Values estimated by a neural network for real and hypothetical materials:

With ML-r²SCAN, we obtain for Te in hcp Co at 600 K a Gibbs energy of GB segregation of -0.77 eV.
With ML-r2SCAN+rVV10, we obtain for a-S0.46Sb0.33Ge0.17Te0.04 (remark: a learned potential made the glass) a Young modulus of 23.3 GPa.
With ML-r2SCAN+rVV10, we obtain for monolayer HfSe2 on VTe2 a work per unit area to rigidly separate the interface of 0.27 J/m2.
Calculations on a BaGe(PO4)2(01-11) slab [P-3] (from the bulk band edges) with ML-HSE06 yield a valence band maximum below the vacuum level of 9.05 eV.
With ML-r²SCAN, we obtain for GdYThC2 [P-3m1] a predicted band gap E_g of 0.00 eV.
With ML-r²SCAN, we obtain for Ba2SnOF6 [Cc] a G-modulus of 28.5 GPa.
Calculations on a-Hf0.51Si0.38W0.06Ti0.05O2.06 with ML-r2SCAN+rVV10 (remark: a learned potential made the glass) yield a formation energy E_f of -3.26 eV per atom.
With ML-r²SCAN, we obtain for CuMoSe17S3 [Cc] a bulk modulus of 14.2 GPa.